According to ML-r2SCAN, LiScOSe in No. 129 has a Young's modulus E of 102 GPa.
At the ML-r2SCAN level, Nb2Cu9Pd in P4/mmm shows a product of resistivity and mean free path of 15.4 ×10⁻¹⁶ Ω m².
According to ML-r2SCAN+rVV10, PtSnSb2 in No. 2 has a density ρ of 9.4 g/cm3.
At the ML-r2SCAN+rVV10 shifted to the HSE06 gap level, CoPSe in Pca21 shows an optical anisotropy Δn in the long-wavelength limit of 0.034.